Estimates, from a fitted model

Each compound, then its ML-estimated band gap [eV]
Ag$_{0.06}$Ba$_{2.94}$Dy$_2$P$_4$S$_{16}$, 3.28
Gd$_2$Cu$_3$P$_4$S$_{16}$, 2.26
CaTb$_2$Pt$_2$S$_8$, 1.28
V$_{0.6}$AsI$_{0.4}$, 0.24
CdSe$_{0.85}$S$_{0.15}$, 1.75
Ir0.4C0.6S2, 2.02
Ho$_3$Te$_6$As$_7$, 0.54
CuPtInS$_4$, 1.14
Rb$_{0.75}$Cs$_{0.25}$PbBr$_3$, 2.67
Mn0.13OPb0.87, 2.02
SiRhP, 0.83
TePbBrCl$_6$, 2.54
Y(AlS$_2$)$_3$, 3.17
Rb$_2$SnH$_6$, 3.48
HoFeSe$_{0.1}$Te$_{2.9}$, 0.19
I$_2$O$_7$, 3.11